# Learned estimates of DFT results for possibly hypothetical materials (not first-principles results)

When Y4SrO6 (Cmcm) is calculated with ML-r2SCAN meta-GGA, the Drude plasma energy ħΩ_p is 2.74 eV.
When CsSrF3 (C2/m) (at 300 K) is calculated with ML-r2SCAN+U, the lattice thermal conductivity without isotope scattering is 1.10 W m-1 K-1.
When the cubic CaS(100)/tetragonal Ti4O5(001) interface is calculated with ML-r2SCAN+rVV10 (remark: this method failed a lab check), the work of separation per unit area is 1.03 J m⁻².
When the Mo5GeSi2 (100) surface (I4/mcm) is calculated with ML-r2SCAN meta-GGA, the surface energy γ is 2.28 J m⁻².
When the dilute limit of Nb doping in Ga (Fm-3m) is calculated with ML-r2SCAN meta-GGA, the solution energy relative to the elemental solute is -0.50 eV.
We ran ML-r2SCAN meta-GGA on Sc7As3Te6 (P-31m) and found that its predicted VBM–CBM gap is 0.00 eV.
When interstitial hydrogen in Sn7Zr3Te20 (Cmmm) is calculated with ML-HSE06 hybrid DFT (remark: further charges may be stable), the (+1/0) level relative to the valence band maximum is 0.39 eV.
When monolayer PdSe2 on Pd(100) is calculated with ML-r2SCAN+rVV10 with HSE06 band edges (remark: this method failed a lab check), the barrier height ΦBn is 0.98 eV.